| Compound | Theory | Remark | Hole barrier from the film into the substrate [eV] |
|---|---|---|---|
| cubic NaBr(100)/cubic MgTe$_2$(110) junction | ML-r2SCAN+rVV10 with HSE06 band edges | - | -2.46 |
| trigonal CaMg$_2$Sb$_2$(0001)/bixbyite Gd$_2$O$_3$(110) junction | ML-r2SCAN+rVV10 with HSE06 band edges | 4f levels left out | 3.78 |
| InSe(0001) [P$\bar{6}$m2]/NaCl-type LiI(111) junction | ML-r2SCAN+rVV10 with HSE06 band edges | - | -0.03 |
| Pm-3m K3OI(100) on R3m BaTiO3(11-20) | ML-r2SCAN+rVV10 with HSE06 band edges | - | 1.82 |
| cubic SrF$_2$(111)/K2NiF4-type Ba$_2$ZrS$_4$(101) junction | ML-r2SCAN+rVV10 with HSE06 band edges | - | -4.48 |
| stannite-type Cu$_2$CdSnTe$_4$(101)/hexagonal MgTe(10$\bar{1}$0) junction | ML-r2SCAN+rVV10 with HSE06 band edges | - | 1.00 |
| trigonal ZrS$_2$(0001)/cubic BaSnO$_3$(110) junction | ML-r2SCAN+rVV10 with HSE06 band edges | - | 1.07 |
| Pnma YF3(010) on Ia-3 La2O3(110) | ML-r2SCAN+rVV10 with HSE06 band edges | - | -3.91 |
| monoclinic ScAl$_3$N$_4$(010) [wurtzite (11-20)]/hexagonal GaN(10$\bar{1}$0) junction, fit 2 | ML-r2SCAN+rVV10 with HSE06 band edges | - | -0.58 |
| Pnma La2TiO5(001) on I222 Ag2BaSnSe4(010) | ML-r2SCAN+rVV10 with HSE06 band edges | - | -2.51 |
| trigonal MgBr$_2$(0001)/t-HfO$_2$(100) junction | ML-r2SCAN+rVV10 with HSE06 band edges | - | -1.14 |
| cubic TiPtSn(110)/antifluorite K$_2$S(110) junction | ML-r2SCAN+rVV10 with HSE06 band edges | - | 2.62 |